Learned estimates of DFT results (not first-principles results).

ML-r²SCAN+rVV10 with HSE06 band edges run on film of ScSb(100) [Fm-3m] on AlSb(100) [F-43m] (remark: this method failed a lab check) finished: n-type Schottky barrier height = 1.28 eV
ML-r²SCAN+rVV10 with HSE06 band edges run on film of TmIn3(100) [Pm-3m] on TiO2(112) [I41/amd] (remark: this method failed a lab check; 4f levels left out) finished: n-type Schottky barrier height = 0.16 eV
ML-r²SCAN+rVV10 with HSE06 band edges run on film of TaO2(101) [P42/mnm] on AcOBr(001) [P4/nmm] (remark: this method failed a lab check) finished: n-type Schottky barrier height = 0.74 eV
ML-r²SCAN+rVV10 with HSE06 band edges run on film of Mo3Al2C(100) [P4132] on HfO2(11-1) [P21/c] (remark: this method failed a lab check) finished: n-type Schottky barrier height = 1.59 eV
ML-r²SCAN+rVV10 with HSE06 band edges run on film of CuMnAs(100) [P4/nmm] on Sn2S3(001) [Pnma] (remark: this method failed a lab check) finished: n-type Schottky barrier height = 0.45 eV
ML-r²SCAN+rVV10 with HSE06 band edges run on film of Pb(110) [Fm-3m] on InPS4(100) [I-4] (remark: this method failed a lab check) finished: n-type Schottky barrier height = 1.49 eV
ML-r²SCAN+rVV10 with HSE06 band edges run on film of Pd2Si(0001) [P-62m] on SrV2O6(001) [Pnma] (remark: this method failed a lab check) finished: n-type Schottky barrier height = 0.57 eV
ML-r²SCAN+rVV10 with HSE06 band edges run on film of SrTl(110) [Pm-3m] on InAs(110) [F-43m] (remark: this method failed a lab check) finished: n-type Schottky barrier height = -0.41 eV
ML-r²SCAN+rVV10 with HSE06 band edges run on film of ZrS(001) [P4/nmm] on GeO2(10-11) [P3121] (remark: this method failed a lab check) finished: n-type Schottky barrier height = 0.52 eV
ML-r²SCAN+rVV10 with HSE06 band edges run on film of Cr3C2(001) [Pnma] on C(100) [Fd-3m], fit 4 (remark: this method failed a lab check) finished: n-type Schottky barrier height = 4.21 eV
ML-r²SCAN+rVV10 with HSE06 band edges run on film of TaSi2(10-10) [P6422] on Sr3Ti2O7(100) [Cmc21] (remark: this method failed a lab check) finished: n-type Schottky barrier height = 0.15 eV
ML-r²SCAN+rVV10 with HSE06 band edges run on film of NbN(10-10) [P-6m2] on Te(10-10) [P3121] (remark: this method failed a lab check) finished: n-type Schottky barrier height = 0.55 eV